ML estimates for materials that may not exist:

When MgB₂(101̄1) covered by Al(001) is calculated with ML-r2SCAN+rVV10 (remark: this method failed a lab check), the work of interfacial separation per unit area is 2.2 J m⁻².
We ran ML-r2SCAN+rVV10 on CaO(001) covered by Au(111) (remark: this method failed a lab check) and found that its work of interfacial separation per unit area is 0.8 J m⁻².
We ran ML-r2SCAN+rVV10 on Li₃PO₄(010) covered by Ba(110) (remark: this method failed a lab check) and found that its work of interfacial separation per unit area is 0.4 J m⁻².
When N-terminated Ti₃AlN(001) covered by K(110) is calculated with ML-r2SCAN+rVV10 (remark: this method failed a lab check), the work of interfacial separation per unit area is 0.8 J m⁻².
When Al-terminated Ti₂AlN(0001) covered by RuAl(110) is calculated with ML-r2SCAN+rVV10 (remark: this method failed a lab check), the work of interfacial separation per unit area is 4.1 J m⁻².
We ran ML-r2SCAN+rVV10 on SrO-terminated SrTiO₃(001) covered by AgMg(110) (remark: this method failed a lab check) and found that its work of interfacial separation per unit area is 0.8 J m⁻².
We ran ML-r2SCAN+rVV10 on LiF(110) covered by Sr(001) (remark: this method failed a lab check) and found that its work of interfacial separation per unit area is 0.4 J m⁻².
When Os(0001) on RhSi(110) (FeSi structure) is calculated with ML-r2SCAN+rVV10 (remark: this method failed a lab check), the work of interfacial separation per unit area is 4.0 J m⁻².